Surrogate-model predictions

Crystal; Symmetry; Case; Functional; Remark; Result
antiferrodistortive strontium titanium trioxide; -; iodine–silicon defect pair (I_O–Si_Sr); surrogate DFT-HSE06; -; pairing energy for Fermi energy at the conduction band edge (isolated defects minus complex) 0.51 eV
hafnium zirconate; Pc, no. 7; titanium–lithium defect pair (Ti_Hf–Li_i), ordered alloy structure; ML-DFT-HSE06; shallow levels aren't counted; donor ionization energy (+1/0) 2.16 eV
cubic yttrium sesquioxide; -; vacancy–copper defect pair (V_Y–Cu_i); ML-estimated DFT-HSE06; -; pairing energy for (V_Y-Cu_i) (q = 0) from V_Y (q = -2) + Cu_i (q = +2) (isolated defects minus complex) 3.61 eV
w-aluminium nitride; -; arsenic–hydrogen defect pair (As_Al–H_i); ML-DFT-HSE06; shallow levels aren't counted; transition level (+1/-1) above Ev 3.89 eV